Estimates, from a fitted model

Table. ML-estimated bulk modulus [GPa].
CoBaC2O6 68
ordered Mg0.5Hg0.5Se 48.7
Dy2Tb2N2O11 118
N8O3 [P63/m] 7.7
Sn3NaAs3 35.1
KW2O6 150
ordered In0.25Ga0.75 52
Bi3Zr2 77
V4EuHO12 82
Ir0.25Re0.75 362
Nb2Al2MgP2O14 109
TlFeO2 66
Nb0.846Ta0.282Se2 57
La2Te3O12 102
Sc0.29Sn0.4F3.71 [Pm-3m] 21.5
Cs0.95Rb0.05H 8.2